| compound | functional | γ<sub>int</sub> [J/m2] |
|---|---|---|
| LuSi on GaP(110) | ML-DFT-r2SCAN | -0.3 |
| LaC<sub>2</sub> on a Cd<sub>2</sub>SeTe(001) substrate | ML-DFT-r2SCAN | -1.1 |
| ScRu on GaN(10-10) | ML-DFT-r2SCAN | 0.2 |
| PdAs<sub>2</sub> on an In<sub>2</sub>AsP(001) substrate | ML-DFT-r2SCAN | 0.8 |
| Sc<sub>5</sub>Sn<sub>3</sub> on a GaAs(001) substrate | ML-DFT-r2SCAN | -0.7 |
| NiP<sub>3</sub> on an AlGaSb<sub>2</sub>(001) substrate | ML-DFT-r2SCAN | 0.6 |
| Au<sub>3</sub>In on a ZnSe(110) substrate | ML-DFT-r2SCAN | 0.5 |
| YH<sub>2</sub> on an InAlAs<sub>2</sub>(110) substrate | ML-DFT-r2SCAN | -0.1 |
| YGa<sub>6</sub> on a Ge(001) substrate | ML-DFT-r2SCAN | 0.2 |
| Pt<sub>3</sub>Sn on a SiGe(110) substrate | ML-DFT-r2SCAN | -0.9 |
| LaGe on a GaN(0001) substrate | ML-DFT-r2SCAN | 1.1 |
| PtSn on a BAs(001) substrate | ML-DFT-r2SCAN | 0.8 |
| ZrRh<sub>3</sub> on an AlGaAs<sub>2</sub>(001) substrate | ML-DFT-r2SCAN | 0.2 |
| TiSb on a c-BN(110) substrate | ML-DFT-r2SCAN | 2.9 |
| RuSb on a ZnO(000-1) substrate | ML-DFT-r2SCAN | 1.2 |
| Mg<sub>2</sub>Cu on an InGaP<sub>2</sub>(110) substrate | ML-DFT-r2SCAN | 0.1 |
| Pt<sub>3</sub>Sn on a Ga<sub>2</sub>AsSb(001) substrate | ML-DFT-r2SCAN | 0.0 |
| Pd<sub>3</sub>P on an AlP(110) substrate | ML-DFT-r2SCAN | 0.7 |
| HfNi<sub>2</sub>Si<sub>2</sub> on a diamond(001) substrate | ML-DFT-r2SCAN | 3.9 |
| Pd on a Ge(001) substrate | ML-DFT-r2SCAN | -2.5 |
| Nb<sub>3</sub>Ge on an InGaP<sub>2</sub>(001) substrate | ML-DFT-r2SCAN | -0.1 |
| Tm on a c-BN(110) substrate | ML-DFT-r2SCAN | 0.7 |
| Ni<sub>4</sub>B<sub>3</sub> on a CdTe(001) substrate | ML-DFT-r2SCAN | 1.3 |
| ErAu on CdSe(0001) | ML-DFT-r2SCAN | -1.1 |
| PtSn2 on GaN(10-10) | ML-DFT-r2SCAN | 1.5 |
| V<sub>2</sub>AlC on a Ga<sub>2</sub>AsP(001) substrate | ML-DFT-r2SCAN | 0.7 |
| TiCu<sub>2</sub>Al on an InAlP<sub>2</sub>(110) substrate | ML-DFT-r2SCAN | 0.8 |
| Ru on a ZnSe(110) substrate | ML-DFT-r2SCAN | 1.9 |
| Tm on an α-Ga<sub>2</sub>O<sub>3</sub>(0001) substrate | ML-DFT-r2SCAN | -7.1 |
| YSb on an AlGaSb<sub>2</sub>(001) substrate | ML-DFT-r2SCAN | 0.6 |
| Ti<sub>2</sub>AlN on a ZnO(000-1) substrate | ML-DFT-r2SCAN | -4.6 |
| ZrPt<sub>3</sub> on an AlSb(001) substrate | ML-DFT-r2SCAN | 0.3 |